Estimates for ideal, clean interfaces

With ML-predicted r²SCAN+rVV10, we obtain for monoclinic CoGe(001)/orthorhombic HfTe$_{5}$(010) a work of separation of 1.24 J/m².
Calculations on Cmce FeSi2(010) on P41212 TeO2(100) with ML-predicted r²SCAN+rVV10 yield a work of separation of 1.82 J/m².
With ML-predicted r²SCAN+rVV10, we obtain for AlB2-type YSi$_{2}$(10$\bar{1}$0)/tetragonal MnO$_{2}$(100) (remark: this method failed a lab check: work of separation) a work of separation of 1.81 J/m².
With ML-predicted r²SCAN+rVV10, we obtain for orthorhombic ZrGe$_{2}$(021)/hexagonal Dy(10$\bar{1}$0) a work of separation of 2.66 J/m².